Estimated by a model fitted to DFT

- wurtzite AlN (P63mc), nearest-neighbor pair of Sn at an Al site and Sc in place of one Al atom: ML-predicted HSE06 binding energy of the neutral pair 0.22 eV
- cubic BAs (F-43m), one N atom in place of a host As atom immediately neighbouring Ta at a site normally held by B: ML-predicted HSE06 (remark: shallow levels aren't counted) +1/0 level, VBM-referenced 1.04 eV